All values below are estimates from a machine-learned model of what the named method would give, not calculations or measurements. Some random noise has been added.

The ML-estimated HSE06 result for the vacancy-dopant cluster binding energy (amount by which the neutral cluster lies below all its isolated neutral parts) of the vacancy-dopant cluster AsAl2V in diamond-cubic Ge (Fd-3m) is 2.5 eV.
For reference, the ML-estimated HSE06 pairing energy for neutral pair from neutral constituents (energy cost of separating the pair) for H on F's site next to interstitial Ti in CaF2 (Fm-3m) is about 2.8 eV.
The ML-estimated HSE06 result for the association energy (neutral defects, energy released on pairing) of a Ga substitutional paired with an Ag substitutional in diamond-cubic germanium is 0.5 eV.
Q: What is the ML-estimated r2SCAN interfacial work of separation for molybdenum(110) in contact with N-ended ε-Fe2N-type ditantalum nitride (11-21) across an interface containing 11.8 atoms/nm² of manganese (remark: not checked against measurements)? A: 3.7 J m⁻².
Result for a chromium–lithium defect pair (Cr_Si–Li_Si) in Si-I, ML-estimated HSE06 level, binding energy of the complex for neutral pair from neutral constituents (positive means attraction): about 1.90 eV.
The interface segregation energy for the vanadium interstitial at the interface of Gd5Si3 on silicon(111) (remark: an idealized interface), according to ML-estimated r2SCAN, is -1.9 eV.
Question: For tin on the Si sublattice at the interface of Hf3Si2 (U3Si2 type) on silicon(111) (remark: an idealized interface), what is the interfacial dopant segregation energy in ML-estimated r2SCAN? Answer: -0.3 eV.
Result for In on Hf's site next to interstitial Ni in HfSiO4 (I41/amd), ML-estimated HSE06 level, association energy (positive means attraction) for neutral pair from neutral constituents: 5.4 eV.
